Formula & Symmetry & System & Theory & Remark & Ionization potential [eV] \\
\hline
RuScCa$_2$O$_6$ (100) & P2$_1$/c, no. 14 & from the bulk band edges & ML-DFT-r2SCAN & - & 5.66 \\
BiAgY$_4$S$_8$ (11-20) & R3m, no. 160 & from the bulk band edges & ML-r²SCAN+rVV10 & - & 5.76 \\
In$_2$Na$_5$SbTe$_4$S$_4$ (010) & P2, no. 3 & from the bulk band edges & ML-DFT-HSE06 & - & 5.33 \\
rhombohedral CsF6FeNaTl & #166 & (0001) surface plane, from the bulk band edges & ML-r²SCAN+U & - & 5.73 \\
GdTlTe$_2$ (0001) & R-3m, no. 166 & from the bulk band edges & ML-r²SCAN+rVV10 & - & 3.40 \\
Mg$_3$Si$_2$Hg$_4$Se$_{11}$ (10-11) & P321, no. 150 & from the bulk band edges & ML-DFT-HSE06 & - & 6.49 \\
Mg4Si3Ni2O12 & Cm & (010) surface, from the bulk band edges & ML-r²SCAN+U & - & 6.30 \\
Fr2PdBi2 & Cmcm & (110) surface, from the bulk band edges & ML-DFT-HSE06 & - & 2.85 \\
TiBe$_5$N$_4$ (101) & Pmmn, no. 59 & from the bulk band edges & ML-DFT-r2SCAN & - & 3.03 \\
GeO2 & Pbcn & (110) surface, from the bulk band edges & ML-DFT-r2SCAN & - & 8.53 \\
CdTmRbS$_3$ (010) & Cmcm, no. 63 & from the bulk band edges & ML-DFT-HSE06 & 4f levels left out & 3.86 \\
Ga2NP & I-42d & (110) surface, from the bulk band edges & ML-DFT-r2SCAN & - & 5.48 \\
MoBa$_2$O$_4$ (100) & Pbca, no. 61 & from the bulk band edges & ML-r²SCAN+U & - & 3.26 \\
VZnCuO$_4$ (011) & C222$_1$, no. 20 & from the bulk band edges & ML-r²SCAN+U & - & 6.01 \\
CrScF$_6$ (0001) & R-3, no. 148 & from the bulk band edges & ML-DFT-HSE06 & - & 10.31 \\
AcSbO$_2$Se (112) & P4$_2$/mmc, no. 131 & from the bulk band edges & ML-DFT-HSE06 & - & 4.34 \\
Ba$_2$GeO$_2$F$_2$ (112) & I4/mmm, no. 139 & from the bulk band edges & ML-DFT-r2SCAN & - & 2.92 \\
MgSO3·5H2O & Cm & (100) surface, from the bulk band edges & ML-r²SCAN+rVV10 & - & 6.21 \\
NiCaO$_2$ (116) & I4$_1$/amd, no. 141 & from the bulk band edges & ML-DFT-HSE06 & - & 5.02 \\
GeB$_3$ (011) & Imma, no. 74 & from the bulk band edges & ML-DFT-r2SCAN & - & 6.23 \\
AgScO2 & R-3m & (01-12) surface, from the bulk band edges & ML-DFT-r2SCAN & - & 5.53 \\
MgTb$_2$S$_4$ (001) & Cmc2$_1$, no. 36 & from the bulk band edges & ML-DFT-HSE06 & 4f levels left out & 6.38 \\
AgGdO$_2$ (10-12) & P6$_3$/mmc, no. 194 & from the bulk band edges & ML-DFT-HSE06 & - & 5.53 \\
Y$_2$O$_2$Se (11-21) & P-3m1, no. 164 & from the bulk band edges & ML-DFT-HSE06 & - & 5.40 \\